Surrogate-model predictions

crystal, space group, system, functional, remark, ε(+/0) − E_v [eV]
diamond cubic Si, Fd3̄m, In_{Si}–Cl_{Si} pair, ML-predicted HSE, shallow levels aren't counted, 0.9